At the ML-DFT (r2SCAN) level, NdDy4Al3Cu5 in P4/mbm shows a plasma frequency of 2.76 eV. At the ML-r²SCAN with HSE06 band edges level, Ni substituting for Al (Ni(Al)) in Al₄C₂SeS in I4̄, tetragonal (in the growth that favours it most) (remark: further charges may be stable) shows a formation energy with Fermi level in mid gap of 3.33 eV. At the ML-DFT (r2SCAN) level, the (001) surface plane of CaYFe₂ON₃ in P4/nmm, tetragonal shows a work function of 2.16 eV. According to ML-DFT (r2SCAN), Sc₆As₂Se in P3̄1m, trigonal has a predicted band gap of 0.00 eV. At the ML model of the study of adsorption in HSE06 (starting from r²SCAN's structures) level, the (111) surface of Pt2RhSn3 in Pn-3m shows an adsorption energy of H by HSE06 of -0.30 eV. According to ML-DFT (r2SCAN), Li2Ba3Si3O10 in C2/c has an electronic permittivity of 2.91. According to ML-DD-RSH-CAM, a Zn antisite on the Sb site (Zn(Sb)) in Sr₂ZnSb₂ in Ibam, orthorhombic (remark: further charges may be stable) has a transition level above valence band (+1/0) of 0.58 eV. At the ML-r²SCAN+rVV10 level, BaHo₂Te₄ in Pnma, orthorhombic shows a mean electron effective mass of 0.41 m_e.